Rough figures, taken from calculations and perturbed at random.

Approximate HSE06 puts the metastable Ec − ε(3+/2+) for a complex of a titanium-on-gallium substitution and an oxygen vacancy in β-gallia (C2/m, #12) at 1.5 eV.
Method: approximate r2SCAN; property: grain-boundary segregation free energy ΔG_seg; structure: Cr-doped Ni at 650 K; value: about -0.10 eV.
According to approximate r²SCAN with HSE06 band edges, the n-SBH for a VZn₃/ZnO (0001) Schottky junction (remark: this method failed its lab check) equals -0.40 eV.
Using approximate HSE06, we find that the metastable Ec − ε(+/0) for a complex of a titanium-on-hafnium substitution and a hafnium vacancy in ferroelectric orthorhombic hafnium dioxide (remark: the host may rearrange around Ti_Hf–v_Hf(0); Ti_Hf–v_Hf can rearrange into a lower defect) is about 5.92 eV.
For reference, the approximate r2SCAN ε(3−/4−) − Ev for a complex of a phosphorus-on-silicon substitution and antisite silicon on the nitrogen sublattice in β-trisilicon tetranitride (remark: some electrons of P_Si–Si_N(-3) may be the host's own; some electrons of P_Si–Si_N(-4) may be the host's own; P_Si–Si_N(-4) may not be converged; P_Si–Si_N can rearrange into a lower defect; the host may rearrange around P_Si–Si_N(-4)) is about 4.83 eV.
Next is Ca₂SnO₄ (111) (Pbam) contacted by NbN (101̄0) (P6̄m2) (remark: this method failed a lab check: a barrier's change between two metals on one substrate), where approximate r²SCAN+rVV10 with HSE06 band edges puts the n-SBH at about 1.0 eV.
Evaluating the solute partitioning energy from silicon into Si₀.₅Ge₀.₅ for interfacial Cl_i in Si₀.₅Ge₀.₅/Si(001) (incorporated dose: 1.69x10^14 at/cm2) (remark: the alloy is an ordered stand-in) with approximate r2SCAN gives about -0.1 eV.
With approximate r2SCAN, the energy barrier for three-dimensional migration for diffusion of the Sc_Mg-V_Mg complex in magnesium monoxide (singly negative) is 2.56 eV.
The value we adopt for the approximate r2SCAN energy barrier for three-dimensional migration of interstitial phosphorus diffusion in boron monoarsenide (F4̄3m, #216, zinc-blende, singly positive) is about 1.54 eV.
Within the approximate HSE06 approximation, the E_bind (positive means attraction) for C_O• + Hf_Si× ⇌ (C_O-Hf_Si)• for C on O's site next to Hf on Si's site in alpha-quartz SiO2 (P3221) (remark: C_O–Hf_Si(+1) may not be converged; the host may rearrange around C_O–Hf_Si(+1)) takes the value about 1.21 eV.
Density functional theory with approximate r²SCAN with HSE06 band edges puts the p-SBH for Ta2AlC on AlN(000-1) (remark: this method failed its lab check) at about 2.7 eV.
We report the approximate r2SCAN ε(0/−) − Ev for F on O's site next to a vacancy of O in cubic Y2O3 (Ia-3) (remark: F_O–v_O(-1) has rearranged away from the named sites) as about 4.3 eV.
For 1L-BN/1L-LaOBr, we find the approximate r²SCAN+rVV10 with HSE06 band edges conduction band offset ΔEc (positive if lower in the bottom layer) to be about 0.80 eV.
For vanadium migration by the interstitial mechanism in HfSiO4 (I41/amd, zircon-type, charge +2, unpaired electrons: 3), the approximate HSE06 energy barrier for migration along [0 0 1] is 1.34 eV.
According to approximate HSE06, the ε(−/2−) − Ev for Al on Si's site next to N on O's site in Si2N2O (Cmc21) equals 3.3 eV.
